According to ML-r2SCAN+rVV10, Cu2SnTe3(010) [Imm2] covered by BaZrN2(001) [P4/nmm] (remark: this method failed a lab check) has a work of separation of 0.66 J/m².

At the ML-r2SCAN+rVV10 level, PbO(100) [Pbcm] covered by TiAl3(112) [I4/mmm] (remark: this method failed a lab check) shows a work of separation of 0.56 J/m².